Estimates, from a fitted model

Columns: ML-estimated band gap [eV]; ML-estimated incompressibility [GPa]
Rb2Gd2P2Se9 = 2.21, 23
Er$_{4}$Ag$_{2}$Ge$_{4}$MoO$_{18}$ = 3.04, 120
beryllium cadmium sulfide (Be$_{0.85}$Cd$_{0.15}$S) = 3.95, 90
praseodymium yttrium telluride (PrYTe$_{3}$) = 0.87, 51
As$_{0.1}$P$_{1.9}$O$_{5}$ = 5.86, 44
RbAsS2 = 2.41, 14
Cs3MgTeO9 = 3.90, 35
aluminum cobalt sulfide (Al$_{2}$CoS$_{4}$) = 1.95, 67
Gd0.3Er0.7In3S6 = 1.44, 74
rubidium rhenium bromide (Rb$_{2}$ReBr$_{6}$) = 2.01, 15
cerium manganese oxide (CeMnO$_{3}$) = 1.26, 140
ZrNa$_{2}$TeO$_{6}$ = 3.64, 140
zinc strontium telluride (Zn$_{0.3}$Sr$_{0.7}$Te) = 2.20, 36
strontium iron iridium sulfide (Sr$_{2}$Fe$_{3}$Ir$_{8}$S$_{20}$) = 0.68, 110
Cs2AgBiBr5.86F0.14 = 2.17, 24
Li$_{6}$Te$_{6}$S$_{1.7}$W$_{0.3}$O$_{25}$ = 3.92, 49
TeMoB$_{4}$ = 1.24, 150
FeAl(RhO$_{3}$)$_{2}$ = 1.57, 210
K$_{2}$Sb$_{2}$Pd = 0.83, 21
titanium ruthenium oxide (Ti$_{8.82}$Ru$_{0.18}$O$_{17}$) = 3.14, 210
Ba3Nb3GaS12 = 1.96, 37
Eu$_{5}$Si$_{3}$S$_{12}$ = 2.05, 50
zinc cadmium phosphide (Zn$_{1.3}$Cd$_{1.7}$P$_{2}$) = 0.94, 68
Cd0.92Mg0.08Te = 1.68, 41